Neural-network predictions (not calculations)

| compound | space group | method | remark | predicted E$_{g}$ [eV] |
|---|---|---|---|---|
| BaSrNdAlSe5 | P-1 | ML-r²SCAN | 4f levels left out | 1.99 |